The numbers that follow are not calculations or measurements: all are machine-learned estimates of what the specified method would give. Some random noise has been added.

The segregation energy per dopant atom for an interstitial C atom placed at the YSb-on-Si(001) interface (remark: an idealized interface), according to ML-estimated r2SCAN, is -2.30 eV.
When OsB2(110) (ruthenium diboride structure) coated with Tl(0001), with an amount of Cl equivalent to 0.58 ML at the boundary (remark: not checked against measurements) is treated with ML-estimated r2SCAN, the separation energy per unit area (after relaxation, impurity kept on the side that minimizes the energy) is 0.4 J/m2.
For the minimum segregation energy (interface minus semiconductor interior, at the most favourable site) for C on a host lattice site at the SiGe(001) face beneath a layer of TaSn2 (relaxed from COD 1527604) (remark: an idealized interface), the ML-estimated r2SCAN value is -0.3 eV.
ML-estimated r2SCAN predicts the interface segregation energy for Zn on a host lattice site sitting between the Hf2Si film and the Ge(001) surface (remark: an idealized interface) to be about -1.75 eV.
For a system consisting of anatase TiO2 containing one Cr atom in place of a host Ti atom and Se occupying one O site as nearest neighbours, the ML-estimated HSE06 pair dissociation energy (energy needed to split the neutral pair into isolated neutral defects) is 1.22 eV.
In ML-estimated HSE06, the pair binding energy (neutral charge states, negative if unbound) associated with Ge with Br on a host lattice site sitting right next to the Y-on-Ge substitution is 3.4 eV.
Entry for a defect pair in zircon, ZrSiO4 with interstitial W next to one vanadium atom in place of a host Si atom (remark: all defects neutral): ML-estimated HSE06 defect-defect binding energy = 1.92 eV.
For the segregation energy (negative when the best interface site is more stable than a site inside the semiconductor) of an interface between PdCu3 and Si(110) containing one Ru atom in an interstitial position (remark: an idealized interface), ML-estimated r2SCAN yields -2.3 eV.
Applied to P occupying one O site and a vacancy on the Al sublattice side by side in LaAlO3 (R-3c) (remark: all defects neutral), ML-estimated HSE06 gives the pair binding energy as 4.9 eV.
ML-estimated r2SCAN+rVV10 relaxed adhesion energy (work per area to split the interface, minimized over which surface keeps the impurity) for Bi(0001) on NiSi2(110) (fluorite structure) with H at 7.3 atoms per nm² where the two meet (remark: this method has passed no lab check, and failed one on pairs that react): 0.6 J/m².
For the association energy (energy released on pairing, with all species neutral) for the nearest-neighbour pair of an extra Ru atom between lattice sites and a single S atom replacing N in BN (P63/mmc), the ML-estimated HSE06 value is 1.80 eV.
Evaluating the energy of segregation (dopant at the optimal interface site minus dopant in the semiconductor) for C at a site normally held by Si at the interface of Ti2Pd3 (relaxed from COD 1522188) on SiGe(110) (remark: an idealized interface) with ML-estimated r2SCAN gives -0.4 eV.
